ML estimates for real and hypothetical materials (not first-principles results)

With ML-r2SCAN+rVV10, we obtain for a film of cubic CoAl(110) on cubic Si(100) (remark: this method failed a lab check) a work of separation of 3.01 J/m^2.
Calculations on tetragonal Ag2LiPSe4 [I-4] with ML-r2SCAN meta-GGA yield a static dielectric constant κ of 10.0.
Calculations on Sc2Pt on SiGe(110) with ML-r2SCAN with HSE06 band edges (remark: this method failed a lab check) yield a Schottky barrier height for electrons of 0.49 eV.
With ML-DFT (PBEsol), we obtain for tetragonal ScYLi2Ge2 [P-4m2] a formation energy from the elements of -0.63 eV/atom.
With ML-r2SCAN meta-GGA, we obtain for monoclinic Pb3Se2O6Cl2 [C2] an average electron effective mass of 0.87 mₑ.
With ML-r2SCAN+rVV10, we obtain for monoclinic ScCuTe2 [P2/m] a formation energy from the elements of -0.91 eV/atom.
With ML-HSE06 hybrid DFT, we obtain for rhombohedral Na3Sc2La3O9 [R-3c] an ε∞ of 3.65.
Calculations on MgZnSi2P4 [P2221] with ML-r2SCAN+rVV10 yield an average electron effective mass of 0.41 mₑ.
Calculations on monoclinic MgBaSe2 [C2/c] with ML-r2SCAN+rVV10 yield an effective mass of a hole (m*h) of 1.25 mₑ.
With ML-r2SCAN on a learned potential's paths, we obtain for Se diffusion via vacancies in monoclinic Cr5Se8 [C2/m] (ion charge: -2, path: the easiest) a diffusion barrier of 1.34 eV.
With ML-r2SCAN on a learned potential's paths, we obtain for F diffusion via vacancies in tetragonal Mn2Ra2OSe2F2 [I4/mmm] (ion charge: -1, path: the easiest) a diffusion barrier of 0.62 eV.
Calculations on trigonal InTa2YF12 [P312] with ML-r2SCAN meta-GGA yield a formation energy from the elements of -3.47 eV/atom.